{"formula": "LaSrS₂F", "sg": "P4/nmm", "xc": "ML-r2SCAN shifted to the HSE06 gap", "maximum theoretical PV efficiency for a 0.5-micrometer-thick absorber (direct absorption only) [%]": 9.6}
{"formula": "MgKCsBr₄", "sg": "P2₁/m", "xc": "ML-r2SCAN+rVV10 shifted to the HSE06 gap", "maximum theoretical PV efficiency for a 0.5-micrometer-thick absorber (direct absorption only) [%]": 0.0}
{"formula": "MnCsIO₆", "sg": "P312", "xc": "ML-r2SCAN shifted to the HSE06 gap", "maximum theoretical PV efficiency for a 0.5-micrometer-thick absorber (direct absorption only) [%]": 0.0}
{"formula": "Sr2DyGaSe5", "sg": "P21", "xc": "ML-r2SCAN+rVV10 shifted to the HSE06 gap", "maximum theoretical PV efficiency for a 0.5-micrometer-thick absorber (direct absorption only) [%]": 12.1}
{"formula": "VAlSr₂O₆", "sg": "Fm-3m", "xc": "ML-r2SCAN shifted to the HSE06 gap", "maximum theoretical PV efficiency for a 0.5-micrometer-thick absorber (direct absorption only) [%]": 6.6}
{"formula": "C₁₈H₃₄ZnN₄O₁₄", "sg": "P-1", "xc": "ML-r2SCAN+rVV10 shifted to the HSE06 gap", "maximum theoretical PV efficiency for a 0.5-micrometer-thick absorber (direct absorption only) [%]": 0.0}
{"formula": "C₂₂H₂₆I₄O₂S₂", "sg": "P-1", "xc": "ML-r2SCAN+rVV10 shifted to the HSE06 gap", "maximum theoretical PV efficiency for a 0.5-micrometer-thick absorber (direct absorption only) [%]": 13.5}
{"formula": "Si₃H₁₅Fe₃N₃S₄", "sg": "P-1", "xc": "ML-r2SCAN+rVV10 shifted to the HSE06 gap", "maximum theoretical PV efficiency for a 0.5-micrometer-thick absorber (direct absorption only) [%]": 3.1}
{"formula": "Mg₈H₇ClFPO", "sg": "Cc", "xc": "ML-r2SCAN+rVV10 shifted to the HSE06 gap", "maximum theoretical PV efficiency for a 0.5-micrometer-thick absorber (direct absorption only) [%]": 2.4}
{"formula": "C₄F₆O₁₀", "sg": "P2₁/c", "xc": "ML-r2SCAN+rVV10 shifted to the HSE06 gap", "maximum theoretical PV efficiency for a 0.5-micrometer-thick absorber (direct absorption only) [%]": 0.3}
{"formula": "RbCoSeS", "sg": "P-3m1", "xc": "ML-r2SCAN shifted to the HSE06 gap", "maximum theoretical PV efficiency for a 0.5-micrometer-thick absorber (direct absorption only) [%]": 16.0}
{"formula": "HfBi₃Rb₃S₈", "sg": "R-3m", "xc": "ML-r2SCAN shifted to the HSE06 gap + spin-orbit coupling", "maximum theoretical PV efficiency for a 0.5-micrometer-thick absorber (direct absorption only) [%]": 16.1}
{"formula": "NaYSe₂O₈", "sg": "I-4", "xc": "ML-r2SCAN shifted to the HSE06 gap", "maximum theoretical PV efficiency for a 0.5-micrometer-thick absorber (direct absorption only) [%]": 0.0}
{"formula": "Zr3(AsSe4)4(Se2)2", "sg": "P-1", "xc": "ML-r2SCAN shifted to the HSE06 gap", "maximum theoretical PV efficiency for a 0.5-micrometer-thick absorber (direct absorption only) [%]": 25.0}
{"formula": "K3TaTeSe3", "sg": "R3m", "xc": "ML-r2SCAN+rVV10 shifted to the HSE06 gap", "maximum theoretical PV efficiency for a 0.5-micrometer-thick absorber (direct absorption only) [%]": 8.0}
{"formula": "Cu₂AmO₁₀As₂", "sg": "C2/m", "xc": "ML-r2SCAN shifted to the HSE06 gap", "maximum theoretical PV efficiency for a 0.5-micrometer-thick absorber (direct absorption only) [%]": 3.7}
{"formula": "BaSiSe₃", "sg": "P2₁/c", "xc": "ML-r2SCAN+rVV10 shifted to the HSE06 gap", "maximum theoretical PV efficiency for a 0.5-micrometer-thick absorber (direct absorption only) [%]": 2.3}
{"formula": "Ga3AsSe6", "sg": "Cmc21", "xc": "ML-r2SCAN shifted to the HSE06 gap + spin-orbit coupling", "maximum theoretical PV efficiency for a 0.5-micrometer-thick absorber (direct absorption only) [%]": 19.7}
{"formula": "CaSrBF₇", "sg": "P3m1", "xc": "ML-r2SCAN shifted to the HSE06 gap", "maximum theoretical PV efficiency for a 0.5-micrometer-thick absorber (direct absorption only) [%]": 0.0}
{"formula": "PrSF", "sg": "P6₃/mmc", "xc": "ML-r2SCAN shifted to the HSE06 gap", "maximum theoretical PV efficiency for a 0.5-micrometer-thick absorber (direct absorption only) [%]": 1.7}
{"formula": "MoF₅ (molybdenum(V) fluoride)", "sg": "P-1", "xc": "ML-r2SCAN+U+rVV10 shifted to the HSE06 gap", "maximum theoretical PV efficiency for a 0.5-micrometer-thick absorber (direct absorption only) [%]": 4.2}
{"formula": "C13H9ClCu2N4", "sg": "P-1", "xc": "ML-r2SCAN+rVV10 shifted to the HSE06 gap", "maximum theoretical PV efficiency for a 0.5-micrometer-thick absorber (direct absorption only) [%]": 7.2}
{"formula": "NiBaCs₂F₆", "sg": "I4/mmm", "xc": "ML-r2SCAN+U shifted to the HSE06 gap", "maximum theoretical PV efficiency for a 0.5-micrometer-thick absorber (direct absorption only) [%]": 0.1}
{"formula": "C₁₂H₂₀Ca₂CuN₆O₂₂", "sg": "P-1", "xc": "ML-r2SCAN+U shifted to the HSE06 gap", "maximum theoretical PV efficiency for a 0.5-micrometer-thick absorber (direct absorption only) [%]": 0.0}